Within ML-r²SCAN+U, with HSE06's ε∞, tetragonal Ca3Ni2V3O12 (I-42d) is found to have a static permittivity of 11.5.
trigonal Ce6Zr5Sc6N15 (P-3m1) was studied in ML-DFT (r2SCAN), where its shear modulus equals 111 GPa.
Within ML-HSE06 with spin-orbit coupling where it matters, over all directions, NbSeSH2 (C2/m) (carriers: electrons) is found to have a mean electron mass of 0.80 m_e.
Within ML-HSE06 + spin-orbit coupling, the junction between ZnSe0.9375S0.0625 and Al0.125In0.875P, strained to InP (001) (remark: this method failed a lab check) is found to have a hole barrier from the first layer into the second of -0.22 eV.
monoclinic C4H14NErO9 (C2/c) was studied in ML-r²SCAN+rVV10, where its mean electron mass equals 6.1 m_e.
The (10-14) surface of rhombohedral zinc aluminum sulfide (ZnAl2S4) (R32) was studied in ML-DFT (r2SCAN), where its surface energy equals 0.42 J/m2.
Within ML-r²SCAN on a learned potential's paths, interstitial Ni (Ni_{i}) diffusion in orthorhombic YPdNi2 (Amm2) (path: the easiest) is found to have a migration barrier of 0.44 eV.
amorphous germanium-selenium-sulfur (43 at.% Ge, 12 at.% Se and 45 at.% S) was studied in ML-r²SCAN+rVV10 (remark: a learned potential made the glass), where its Young's modulus equals 26.9 GPa.